Machine-learning estimates, not calculations

With estimated HSE06, we obtain for the Zr-vacancy pair (ZrB–VN) in h-BN (#194) (remark: shallow levels aren't counted) an ε(2+/+) − Ev of 1.15 eV.